Estimates for ideal, clean interfaces

{"compound": "cubic AcH2 (111) on top of hexagonal Re (0001)", "method": "surrogate r2SCAN+rVV10", "ideal work of separation [J/m^2]": 2.69}
{"compound": "hexagonal Pt2B (0001) on top of cubic BaTe (100)", "method": "surrogate r2SCAN+rVV10", "remark": "this method failed a lab check: work of separation", "ideal work of separation [J/m^2]": 1.45}
{"compound": "Fm-3m TbAs(100) on Pnma IrGe(001)", "method": "surrogate r2SCAN+rVV10", "ideal work of separation [J/m^2]": 1.7}
{"compound": "cubic Na (110) on top of orthorhombic ThSe2 (100)", "method": "surrogate r2SCAN+rVV10", "remark": "this method failed a lab check: work of separation", "ideal work of separation [J/m^2]": 0.93}
{"compound": "Cmcm NiB(110) on P3221 SiO2(10-10)", "method": "surrogate r2SCAN+rVV10", "remark": "this method failed a lab check: work of separation", "ideal work of separation [J/m^2]": 1.96}
{"compound": "CuPd (110) deposited on BeO (11−20)", "method": "surrogate r2SCAN+rVV10", "remark": "this method failed a lab check: a work of adhesion's change between two substrates", "ideal work of separation [J/m^2]": 0.88}
{"compound": "Pt (001) deposited on NiGe (210)", "method": "surrogate r2SCAN+rVV10", "remark": "this method has passed no lab check, and failed one on pairs that react", "ideal work of separation [J/m^2]": 3.63}
{"compound": "Fm-3m Rb2Se(111) on R-3m Ba3As2O8(0001)", "method": "surrogate r2SCAN+rVV10", "ideal work of separation [J/m^2]": 0.79}
{"compound": "Fm-3m CsH(110) on F-43m ScAuSn(110)", "method": "surrogate r2SCAN+rVV10", "ideal work of separation [J/m^2]": 1.23}
{"compound": "cubic RuAl (111) on top of monoclinic V2O5 (001)", "method": "surrogate r2SCAN+rVV10", "remark": "this method failed a lab check: work of separation", "ideal work of separation [J/m^2]": 2.49}
{"compound": "orthorhombic PdGe (011) on top of cubic Al (100)", "method": "surrogate r2SCAN+rVV10", "ideal work of separation [J/m^2]": 1.88}
{"compound": "cubic Cs2TeBr6 (100) on top of rhombohedral NaYS2 (10-14)", "method": "surrogate r2SCAN+rVV10", "ideal work of separation [J/m^2]": 0.2}
{"compound": "hexagonal K3Sb (10-10) on top of cubic PbSe (110)", "method": "surrogate r2SCAN+rVV10", "ideal work of separation [J/m^2]": 0.57}
{"compound": "cubic Bi4Si3O12 (110) on top of cubic Ho2O3 (110)", "method": "surrogate r2SCAN+rVV10", "ideal work of separation [J/m^2]": 1.5}
{"compound": "tetragonal MnPd (001) on top of cubic PrN (100)", "method": "surrogate r2SCAN+rVV10", "remark": "this method failed a lab check: work of separation", "ideal work of separation [J/m^2]": 2.07}
{"compound": "P42/mnm RuO2(110) on Fm-3m Na2S(110)", "method": "surrogate r2SCAN+rVV10", "remark": "this method failed a lab check: work of separation", "ideal work of separation [J/m^2]": 1.47}
{"compound": "Pnma Ca2SiO4(010) on Pnna BiNbO4(010)", "method": "surrogate r2SCAN+rVV10", "ideal work of separation [J/m^2]": 1.39}
{"compound": "rhombohedral PtCoO2 (0001) on top of cubic Nb3Pt (110)", "method": "surrogate r2SCAN+rVV10", "ideal work of separation [J/m^2]": 6.61}
{"compound": "cubic Rh (100) on top of hexagonal NbN (10-10)", "method": "surrogate r2SCAN+rVV10", "ideal work of separation [J/m^2]": 3.23}
{"compound": "orthorhombic Ru4Si3 (010) on top of cubic V (110)", "method": "surrogate r2SCAN+rVV10", "ideal work of separation [J/m^2]": 5.75}
{"compound": "hexagonal FeSn (0001) on top of cubic Al (111)", "method": "surrogate r2SCAN+rVV10", "ideal work of separation [J/m^2]": 2.75}
{"compound": "Ta (110) deposited on WC-terminated W2C (110)", "method": "surrogate r2SCAN+rVV10", "remark": "this method has passed no lab check, and failed one on pairs that react", "ideal work of separation [J/m^2]": 5.16}
{"compound": "cubic Sr3SnO (100) on top of tetragonal Hf5Te4 (100)", "method": "surrogate r2SCAN+rVV10", "ideal work of separation [J/m^2]": 0.72}
{"compound": "rhombohedral As (0001) on top of orthorhombic AuSn4 (001)", "method": "surrogate r2SCAN+rVV10", "ideal work of separation [J/m^2]": 0.53}
{"compound": "Fd-3m ScNi2(110) on P6222 NbGe2(10-10)", "method": "surrogate r2SCAN+rVV10", "ideal work of separation [J/m^2]": 4.09}
{"compound": "orthorhombic FeB (210) on top of orthorhombic YGe3 (010)", "method": "surrogate r2SCAN+rVV10", "ideal work of separation [J/m^2]": 2.8}
{"compound": "hexagonal TaB2 (10-11) on top of hexagonal YCu5 (0001)", "method": "surrogate r2SCAN+rVV10", "ideal work of separation [J/m^2]": 3.29}
{"compound": "hexagonal Mg (0001) on top of hexagonal Zn (0001)", "method": "surrogate r2SCAN+rVV10", "ideal work of separation [J/m^2]": 1.24}
{"compound": "P63mc BeO(0001)B on Pnma BaI2(001)", "method": "surrogate r2SCAN+rVV10", "ideal work of separation [J/m^2]": 0.77}
{"compound": "hexagonal Zn (0001) on top of tetragonal CuAl2 (110)", "method": "surrogate r2SCAN+rVV10", "ideal work of separation [J/m^2]": 1.57}
{"compound": "hexagonal VP (10-10) on top of cubic NbFeSb (110)", "method": "surrogate r2SCAN+rVV10", "remark": "this method failed a lab check: work of separation", "ideal work of separation [J/m^2]": 2.97}
{"compound": "cubic HfN (100) on top of hexagonal SrAgP (10-14)", "method": "surrogate r2SCAN+rVV10", "remark": "this method failed a lab check: work of separation", "ideal work of separation [J/m^2]": 1.23}